Machine-learning estimates, not calculations

When P6/mmm NbB2(10-11) on P63/mmc AgCoO2(10-10) is calculated with estimated r²SCAN+rVV10 (remark: this method failed a lab check: work of separation), the work of separation is 1.43 J/m2.
We ran estimated r²SCAN+rVV10 on a tetragonal Hf3Te2(001)/CsCl-type NdCd(110) junction and found that its work of separation is 1.01 J/m2.
When a tetragonal V8N(110)/cubic LaPb3(110) junction is calculated with estimated r²SCAN+rVV10, the work of separation is 2.46 J/m2.
When a fcc Ni(111)/rhombohedral MgPSe3(0001) junction is calculated with estimated r²SCAN+rVV10 (remark: this method failed a lab check: work of separation), the work of separation is 1.42 J/m2.
When a cubic Ba3SnO(110)/trigonal Ta2C(01-11) junction is calculated with estimated r²SCAN+rVV10, the work of separation is 1.35 J/m2.
When Pm-3m YPd3(100) on I4/mmm K2MgH4(001) is calculated with estimated r²SCAN+rVV10 (remark: this method failed a lab check: work of separation), the work of separation is 0.93 J/m2.
We ran estimated r²SCAN+rVV10 on a trigonal MgCl2(0001)/antifluorite K2Te(111) junction and found that its work of separation is 0.15 J/m2.
We ran estimated r²SCAN+rVV10 on an orthorhombic Y3Ge5(011)/hexagonal Zr(0001) junction and found that its work of separation is 3.06 J/m2.
We ran estimated r²SCAN+rVV10 on a fcc Au(100)/orthorhombic PtGe(011) junction and found that its work of separation is 2.14 J/m2.
We ran estimated r²SCAN+rVV10 on a cubic Mo3Si(110)/tetragonal BaTiO3(100) junction (remark: this method failed a lab check: work of separation) and found that its work of separation is 2.71 J/m2.
When Pnma HfSi(210) on Pa-3 MgTe2(100) is calculated with estimated r²SCAN+rVV10 (remark: this method failed a lab check: work of separation), the work of separation is 1.09 J/m2.
When a tetragonal W5Si3(101)/hexagonal ScB2(0001) junction is calculated with estimated r²SCAN+rVV10, the work of separation is 5.08 J/m2.